Surrogate-model predictions

| Formula | Symmetry | System | Functional | Result |
|---|---|---|---|---|
| wurtzite AlN | P63mc | As on N's site next to Se on N's site | estimated HSE06 hybrid DFT | pair binding energy for p-type limit, E_F = E_v (> 0 is attractive) -0.83 eV |
| bixbyite In2O3 | Ia-3 | As on O's site next to F on O's site | ML-predicted HSE06 hybrid DFT | pair binding energy for neutral defects (> 0 is attractive) 1.29 eV |
| α-alumina | - | Li dopant on an Al site neighboring an interstitial Fe atom | estimated HSE06 hybrid DFT | pair binding energy for p-type limit, E_F = E_v (> 0 is attractive) 0.74 eV |
| 3C-silicon carbide | - | Bi dopant on a C site neighboring a Cl dopant on a C site | surrogate HSE06 hybrid DFT | pair binding energy for p-type limit, E_F = E_v (> 0 is attractive) -1.35 eV |
| alpha-gallium nitride | - | Ga vacancy neighboring an interstitial Be atom | ML-predicted HSE06 hybrid DFT | pair binding energy for V_Ga (q = -2) + Be_i (q = +2) -> (V_Ga-Be_i) (q = 0) (> 0 is attractive) 4.72 eV |
| beta-gallium oxide | - | Na dopant on a Ga site neighboring an interstitial Mn atom | ML-estimated HSE06 hybrid DFT | pair binding energy for E_F = E_v + E_g/2 (> 0 is attractive) 2.24 eV |
| wurtzite ZnO | P63mc | Al on Zn's site next to interstitial Cu | ML-estimated HSE06 hybrid DFT | pair binding energy for neutral defects (> 0 is attractive) -0.55 eV |
| diamond cubic Si | Fd-3m | interstitial Co next to interstitial Cu | ML-predicted HSE06 hybrid DFT | pair binding energy for p-type limit, E_F = E_v (> 0 is attractive) -0.18 eV |
| cubic boron arsenide | - | Mg dopant on a B site neighboring an interstitial Li atom | ML-predicted HSE06 hybrid DFT | pair binding energy for neutral defects (> 0 is attractive) 2.67 eV |
| zinc-blende indium phosphide | F-43m, #216 | Ga dopant on a P site neighboring an Y dopant on an In site | ML-HSE06 hybrid DFT | pair binding energy for Ga_P (q = 0) + Y_In (q = 0) -> (Ga_P-Y_In) (q = 0) (> 0 is attractive) 0.17 eV |
| carbon | Fd-3m, #227 | Ge on a lattice site neighboring an interstitial Li atom | ML-estimated HSE06 hybrid DFT | pair binding energy for p-type limit, E_F = E_v (> 0 is attractive) 0.27 eV |
| monoclinic hafnium oxide | P2_1/c, #14 | B dopant on a Hf site neighboring a S dopant on an O site | ML-estimated HSE06 hybrid DFT | pair binding energy for B_Hf (q = -2) + S_O (q = 0) -> (B_Hf-S_O) (q = -2) (> 0 is attractive) 1.85 eV |
| zinc-blende GaAs | F-43m | Li on Ga's site next to interstitial O | ML-predicted HSE06 hybrid DFT | pair binding energy for Li_Ga (q = -2) + O_i (q = 0) -> (Li_Ga-O_i) (q = -2) (> 0 is attractive) 0.33 eV |
| disilicon dinitride oxide | Cmc2_1, #36 | Al dopant on a Si site neighboring a S dopant on an O site | ML-HSE06 hybrid DFT | pair binding energy for Al_Si (q = 0) + S_O (q = +1) -> (Al_Si-S_O) (q = +1) (> 0 is attractive) 1.72 eV |
| periclase (magnesium oxide) | - | Ga dopant on a Mg site neighboring a La dopant on a Mg site | estimated HSE06 hybrid DFT | pair binding energy for E_F = E_v + E_g/2 (> 0 is attractive) -0.31 eV |
| 2H-molybdenum disulfide | - | Zn dopant on a Mo site neighboring an interstitial Cr atom | ML-estimated HSE06 hybrid DFT | pair binding energy for n-type limit, E_F = E_c (> 0 is attractive) 2.12 eV |
| alpha-beryllium oxide | - | Ba dopant on a Be site neighboring a Li dopant on a Be site | estimated HSE06 hybrid DFT | pair binding energy for Ba_Be (q = 0) + Li_Be (q = -1) -> (Ba_Be-Li_Be) (q = -1) (> 0 is attractive) 0.21 eV |
| rutile titanium dioxide | P4_2/mnm, #136 | Fe dopant on a Ti site neighboring an interstitial H atom | ML-predicted HSE06 hybrid DFT | pair binding energy for Fe_Ti (q = +1) + H_i (q = +1) -> (Fe_Ti-H_i) (q = +2) (> 0 is attractive) 0.02 eV |
| IGZO | P2/m, #10 | Ge dopant on a Zn site neighboring a Sr dopant on an In site, an ordered alloy | surrogate HSE06 hybrid DFT | pair binding energy for Ge_Zn (q = +2) + Sr_In (q = -1) -> (Ge_Zn-Sr_In) (q = +1) (> 0 is attractive) 0.66 eV |
| diamond-cubic germanium | Fd-3m, #227 | Zn–vacancy pair | surrogate HSE06 hybrid DFT | pair binding energy for Zn_Ge (q = -2) + V_Ge (q = -1) -> (Zn_Ge-V_Ge) (q = -3) (> 0 is attractive) 0.52 eV |
| CuAu-type InGaAs2 | - | Be dopant on a Ga site neighboring an Y dopant on an In site, an ordered alloy | surrogate HSE06 hybrid DFT | pair binding energy for E_F = E_v + E_g/2 (> 0 is attractive) 0.02 eV |
| rutile GeO2 | P42/mnm | In on Ge's site next to interstitial K | ML-estimated HSE06 hybrid DFT | pair binding energy for In_Ge (q = 0) + K_i (q = +1) -> (In_Ge-K_i) (q = +1) (> 0 is attractive) 0.25 eV |
| h-BN | P63/mmc | Zn on B's site next to a vacancy of B | ML-estimated HSE06 hybrid DFT | pair binding energy for Zn_B (q = +1) + V_B (q = 0) -> (Zn_B-V_B) (q = +1) (> 0 is attractive) 3.31 eV |
| cubic scandium oxide | - | Mg dopant on a Sc site neighboring a Zn dopant on a Sc site | estimated HSE06 hybrid DFT | pair binding energy for Mg_Sc (q = -1) + Zn_Sc (q = +1) -> (Mg_Sc-Zn_Sc) (q = 0) (> 0 is attractive) 0.66 eV |
| alpha-quartz SiO2 | P3221 | C on O's site next to interstitial Si | ML-estimated HSE06 hybrid DFT | pair binding energy for C_O (q = +1) + Si_i (q = +2) -> (C_O-Si_i) (q = +3) (> 0 is attractive) 1.57 eV |
| monoclinic zirconia | P2_1/c, #14 | Lu dopant on a Zr site neighboring a Nb dopant on a Zr site | surrogate HSE06 hybrid DFT | pair binding energy for Lu_Zr (q = 0) + Nb_Zr (q = +1) -> (Lu_Zr-Nb_Zr) (q = +1) (> 0 is attractive) 0.13 eV |
| ZnTe | F-43m | Si on Te's site next to W on Zn's site | ML-predicted HSE06 hybrid DFT | pair binding energy for neutral defects (> 0 is attractive) 1.96 eV |
| rutile SnO2 | P42/mnm | Mn on Sn's site next to Ta on Sn's site | ML-HSE06 hybrid DFT | pair binding energy for Mn_Sn (q = +1) + Ta_Sn (q = +1) -> (Mn_Sn-Ta_Sn) (q = +2) (> 0 is attractive) -0.13 eV |
| tetragonal tin monoxide | - | Li dopant on a Sn site neighboring an interstitial H atom | estimated HSE06 hybrid DFT | pair binding energy for p-type limit, E_F = E_v (> 0 is attractive) 0.71 eV |
| rhombohedral LaAlO3 | R-3c | Sr on La's site next to W on Al's site | ML-HSE06 hybrid DFT | pair binding energy for Sr_La (q = -1) + W_Al (q = +3) -> (Sr_La-W_Al) (q = +2) (> 0 is attractive) 0.51 eV |
| 2H-tungsten diselenide | P6_3/mmc, #194 | La dopant on a W site neighboring a Nb dopant on a W site | estimated HSE06 hybrid DFT | pair binding energy for La_W (q = -2) + Nb_W (q = -1) -> (La_W-Nb_W) (q = -3) (> 0 is attractive) -0.77 eV |
| fluorite ceria | - | Cu dopant on a Ce site neighboring an interstitial K atom | ML-HSE06 hybrid DFT | pair binding energy for Cu_Ce (q = 0) + K_i (q = +1) -> (Cu_Ce-K_i) (q = +1) (> 0 is attractive) 0.89 eV |